Task: estimate the ML-r2SCAN result for Ba4Zn3S2O13 [P1, #1].
Answer: shear modulus 26.9 GPa

Task: estimate the ML-r2SCAN+rVV10 result for Na3Ba2Ir6Al6 [I4/mmm].
Answer: energy of formation -0.60 eV per atom

Q: What does ML-r2SCAN give for a film of MoAl on a-HfO2 (remark: a learned potential made the glass)?
A: The unrelaxed work of separation is 2.11 J/m².

Task: estimate the ML-r2SCAN+U result for Ba2NiGaO6 [R-3m, #166].
Answer: hole mass 3.8 m_e

Task: estimate the ML-r2SCAN result for a dilute Ge solute in Mo [Im-3m].
Answer: heat of solution from its element -0.04 eV

Q: What does ML-HSE06 + SOC give for the junction between GaSb0.0625As0.9375 and Al0.5In0.5P on GaAs(001) (remark: this method failed a lab check)?
A: The electron barrier from the first layer into the second is 0.18 eV.

Task: estimate the ML-r2SCAN result for La6GePt2 [P2_1/c, #14].
Answer: energy of formation -0.82 eV per atom

Task: estimate the ML-r2SCAN+rVV10 result for the (001) surface of MnGeON [P4/nmm].
Answer: surface energy 0.45 J/m²

Task: estimate the ML-HSE06 + SOC result for the junction between Ga0.3125In0.6875As and Al0.9375In0.0625As on InP(001) (remark: this method failed a lab check).
Answer: electron barrier from the first layer into the second 0.78 eV

Task: estimate the ML-HSE06 result for K3ThNpMnSe6 [P-1, #2].
Answer: estimated band gap 1.91 eV

Task: estimate the ML-HSE06 on a learned potential's paths result for C migration by the vacancy mechanism in C13H16O3 [P21] (charge: 2, path: the easiest).
Answer: migration barrier 0.92 eV

Task: estimate the ML-r2SCAN with HSE06 band edges result for the BePd–c-BN (001) interface (remark: this method failed a lab check).
Answer: electron barrier 3.05 eV

Q: What does ML-r2SCAN give for Ba7Zn6As2O10 [P2_1, #4] (remark: without LO-TO splitting)?
A: The top optical phonon is 566 cm⁻¹.

Task: estimate the ML model of the study of a defect (r2SCAN, against HSE06's band edges) result for V on Cu's site in Cs3LiCu2Te2S [Cmcm] (remark: further charges may be stable).
Answer: defect's formation energy in mid-gap, under the growth that favours it 2.58 eV

Q: What does ML-r2SCAN+rVV10 give for amorphous Ca35Te22Nb22Sr21 oxide (remark: a learned potential made the glass)?
A: The formation energy is -2.72 eV/atom.

Task: estimate the ML-r2SCAN result for a (10-14)-oriented surface of Ta5GaSn3Rh [R-3m, #166].
Answer: surface energy 1.66 J/m²

Task: estimate the ML-r2SCAN result for a (10-11)-oriented surface of Cu2SnO5 [P6_3/mmc, #194] (from the bulk band edges).
Answer: ionization potential 6.63 eV

Task: estimate the ML-r2SCAN result for NbCuAg [P-6m2, #187].
Answer: plasma frequency 5.46 eV

Q: What does ML-r2SCAN give for La3Ru2Ga [P4/mmm, #123]?
A: The estimated band gap is 0.00 eV.

Q: What does ML-r2SCAN give for SrMg3TiAs4 [Cm, #8]?
A: The shear modulus is 26.1 GPa.

Q: What does ML-r2SCAN+rVV10 give for FrAsSe3 [P21]?
A: The hole mass is 1.54 m_e.

Q: What does ML-r2SCAN+rVV10 give for Li5In10As [P4/mmm, #123]?
A: The bulk modulus is 41.2 GPa.

Task: estimate the ML-r2SCAN result for a film of crystalline Mo3Be on a-ZrO2, interfacial oxygen 4.5 nm⁻² (remark: a learned potential made the glass; this method failed a lab check).
Answer: effective work function 4.20 eV

Q: What does ML-r2SCAN+rVV10 give for a (310)-oriented surface of RbAg6SbSe2S4 [C2/c, #15] (from the bulk band edges)?
A: The ionization potential is 5.28 eV.

Q: What does ML-r2SCAN give for B3Mn2RuY3 [Amm2, #38]?
A: The estimated band gap is 0.00 eV.

Task: estimate the ML-r2SCAN result for Th8Sc16Zn7CuN8 [Cm, #8].
Answer: plasma frequency 1.66 eV

Task: estimate the ML-r2SCAN with hybrid band edges result for an a-Al0.6Mg0.4O0.95N0.24/4H-SiC stack (remark: a learned potential made the glass; this method failed a lab check).
Answer: electron barrier 0.33 eV

Task: estimate the ML-r2SCAN result for S dissolved in Au at 450 K.
Answer: free energy of segregation to grain boundaries -0.71 eV

Q: What does ML-r2SCAN give for TiIr2Si [P4/mmm, #123]?
A: The estimated band gap is 0.00 eV.

Task: estimate the ML-HSE06 + SOC result for the junction between GaAs and GaP on GaAs(001) (remark: this method failed a lab check).
Answer: electron barrier from the first layer into the second 0.02 eV

Task: estimate the ML-r2SCAN+D3 result for a-Bi–Ge–Te–S (20 at.% Bi, 47 at.% Ge, 15 at.% Te and 18 at.% S) (remark: a learned potential made the glass).
Answer: formation energy -0.06 eV/atom

Q: What does ML-r2SCAN give for the PdTe2–diamond (100) interface?
A: The interface energy is 4.30 J/m².